Properties predicted by machine learning for known or invented materials.

ML-DFT-r2SCAN predicts that PbAgBi (P6_3/mmc) has a shear modulus of 12 GPa.

ML-DFT-r2SCAN predicts that Zn6AuPt (P4/mmm) has a shear modulus of 34 GPa.

ML-DFT-r2SCAN gives MoTmO4Br (P-1) a shear modulus of 26 GPa.

ML-DFT-r2SCAN predicts that SnRuLa3 (Pnma) has a shear modulus of 20 GPa.

ML-DFT-r2SCAN gives RbNaPbO3 (C2/c) a shear modulus of 23 GPa.

ML-r²SCAN+rVV10 gives Rh3CuO8 (R-3m) a shear modulus of 47 GPa.

ML-DFT-r2SCAN predicts that Rh6ScY5 (C2/m) has a shear modulus of 40 GPa.

ML-DFT-r2SCAN gives NiCo2La2 (C2/m) a shear modulus of 17 GPa.

ML-DFT-r2SCAN gives SnIn2AuY (P-1) a shear modulus of 25 GPa.

ML-DFT-r2SCAN gives InPdHfLi (F-43m) a shear modulus of 59 GPa.

ML-DFT-r2SCAN predicts that BeAg11Zn4 (P4mm) has a shear modulus of 27 GPa.

ML-DFT-r2SCAN predicts that Mo3Ca (P4/nmm) has a shear modulus of 43 GPa.

ML-DFT-r2SCAN predicts that Ga2TiHf (Pm-3) has a shear modulus of 74 GPa.

ML-DFT-r2SCAN predicts that CrCoAs2 (Pnnm) has a shear modulus of 72 GPa.

ML-r²SCAN+rVV10 gives Sr2MgO2Br2 (I4/mmm) a shear modulus of 33 GPa.

ML-r²SCAN+rVV10 predicts that K2AlP2S7 (C2/m) has a shear modulus of 9 GPa.

ML-DFT-r2SCAN predicts that Hf6C3N2 (C2/m) has a shear modulus of 160 GPa.

ML-DFT-r2SCAN predicts that Mn2P4SnGe (P4/mmm) has a shear modulus of 38 GPa.

ML-r²SCAN+rVV10 gives In3Ga2 (Cmmm) a shear modulus of 8 GPa.

ML-DFT-r2SCAN gives Cs2Mg3Ta3C6N3 (Cmcm) a shear modulus of 42 GPa.

ML-DFT-r2SCAN predicts that Au2Pd6CuVAl2 (Fm-3m) has a shear modulus of 45 GPa.

ML-r²SCAN+rVV10 predicts that Ir2SrRa6Sb2 (P-3m1) has a shear modulus of 8 GPa.

ML-DFT-r2SCAN predicts that CeRb2TeO6 (R3) has a shear modulus of 31 GPa.

ML-DFT-PBEsol gives Hf3Mg2N5 (Immm) a shear modulus of 173 GPa.